Approximate values from a learned model for possibly hypothetical materials:

ML-r²SCAN gives Li and In on each other's sites in As2 In1 Li1 Nb2 O2 (P-4m2, #115) (charge: 0) a total energy change on exchanging the positions of two nearby atoms of 0.37 eV. ML-HSE06 predicts that Hf9 In5 Rh3 Zn2 Zr6 (P3m1, #156) has an estimated E_gap of 0.00 eV. ML-r²SCAN predicts that C1 Ge2 W2 Y2 (C2/m, #12) has a formation energy of -0.55 eV/atom. ML-r2SCAN+rVV10 gives Ba2Be3F10 (C2/m) a B_0 of 59 GPa. ML-r2SCAN with HSE06's shift gives amorphous Si11Ba86Se3 (remark: a learned potential made the glass; this method failed a lab check) an estimated Tauc gap of 1.90 eV. ML-r2SCAN+rVV10 with HSE06 band edges gives a cubic AlAs(110)/tetragonal Ca₄P₂O(001) heterostructure a barrier height for holes going from AlAs to Ca₄P₂O of 0.00 eV. ML-r2SCAN+rVV10 with HSE06 band edges predicts that Li on Zn's site in MgZnSe2 (P3m1) (in the growth that favours it most) (remark: further charges may be stable) has a defect formation energy at mid-gap of 0.08 eV. ML-r²SCAN predicts that NiFeNbB amorphous alloy (atomic ratio Ni:Fe:Nb:B = 49:31:7:13) (remark: a learned potential made the glass) has a formation energy per atom (E_form) of -0.02 eV/atom. ML-HSE06 gives the (11-20) surface of CaCu(CO3)2 (R-3) (from the bulk band edges) an ionization potential (IP) of 7.83 eV. ML-r2SCAN+rVV10 with HSE06 band edges predicts that a cubic C(110)/rhombohedral Al₂O₃(0001) heterostructure has a barrier height for holes going from C to Al₂O₃ of 0.59 eV. ML-r2SCAN+rVV10 with HSE06 band edges predicts that orthorhombic GeSe(100) with a cubic Rh(111) overlayer (remark: this method failed a lab check) has an n-type barrier height of 0.47 eV. ML-r²SCAN predicts that LaHfAl4Zn2Cu2 (P1) has a plasma frequency of 3.49 eV. ML-r2SCAN+rVV10 predicts that the (111) surface plane of Cu1 Li2 S4 Ti1 (I-42m, #121) has an E_surf of 0.48 J/m². an ML model of a learned potential gives a-AsTeSe (atomic ratio As:Te:Se = 59:30:11) a mass density (ρ) of 4.98 g/cm^3. ML-r2SCAN with HSE06 band edges gives substitutional magnesium on the yttrium site in yttrium oxyorthosilicate (Y₂SiO₅) (C2/c, #15) (remark: further charges may be stable) an acceptor level (-/0) above E_v of 1.66 eV. ML-r²SCAN predicts that the c-BN(001)–V₂H interface has an interfacial energy γ of 2.91 J/m². ML-HSE06 gives O4 Pb1 Zr1 (Pc, #7) an estimated E_gap of 2.74 eV. ML-r2SCAN+rVV10 predicts that FeGeS2 (P-4) has a formation energy of -0.32 eV/atom. ML-r²SCAN predicts that the neutral carbon vacancy in B1 C3 Lu3 (Cmcm, #63) (μ_C at the C-rich limit) has an energy of formation of 1.31 eV. ML-r2SCAN and r2SCAN+rVV10 predicts that Al1 Cr3 Mg2 S8 (R-3m, #166) has a clamped-ion dielectric permittivity ε(∞) of 6.57. ML-r2SCAN with HSE06's shift predicts that a-GeTe (atomic ratio Ge:Te = 7:93) (remark: a learned potential made the glass; this method failed a lab check) has an estimated Tauc gap of 0.50 eV. ML-r2SCAN+rVV10 predicts that Sb1 Te1 Y1 (Pnma, #62) has a formation energy of -1.30 eV/atom. ML-r²SCAN predicts that Ca3Pt2Bi3 (Cmcm) has a formation energy of -0.85 eV/atom. ML-r2SCAN+U gives corundum-type Co₄Nb₂O₉ a B_0 of 175 GPa. ML-DD-RSH-CAM gives hydrogen at an interstitial site in Mg1 N2 Zn2 (P-3m1, #164) (remark: further charges may be stable) a donor level (0/+) above E_v of 1.64 eV. ML-r²SCAN predicts that Be3Mo on amorphous Al2O3 with 7 O/nm² between them (remark: a learned potential made the glass) has a rigid work of separation of 2.35 J/m². ML-r2SCAN+rVV10 with HSE06 band edges predicts that Ta(110)/SnO2-ended BaSnO₃(001) has an n-type barrier height of -0.65 eV. an ML model of a learned potential gives a-Si–Y–O (27.3 at.% Si, 7.3 at.% Y and 65.5 at.% O) a mass density (ρ) of 2.77 g/cm^3. ML-r2SCAN with HSE06's shift predicts that a-Si–Hf–Pb–O (21.4 at.% Si, 7.1 at.% Hf, 7.1 at.% Pb and 64.3 at.% O) (remark: a learned potential made the glass; this method failed a lab check) has an estimated Tauc gap of 4.88 eV. ML-r2SCAN+rVV10 with HSE06 band edges gives Sn(100) on Ga2O3(11−20) (corundum structure) an n-type barrier height of 0.38 eV. ML-r²SCAN gives amorphous B52W36Al12 oxide (remark: a learned potential made the glass) a static relative permittivity ε_r of 6.09. ML-r²SCAN predicts that a-SiO₂/(Ti,Rb)O_x/a-HfO₂ (Ti:Rb = 75:25 in the interlayer) (remark: a learned potential made the glass; this method failed a lab check; the HfO2 is largely crystalline) has a ΔVt of -0.692 V.